ML-r2SCAN+U predicts that trigonal Cr3Na3O8Sn in P-3m1 has a shear elastic modulus of 72 GPa.
ML-r²SCAN gives Ca2Zn2Al in C2/m a shear elastic modulus of 23.5 GPa.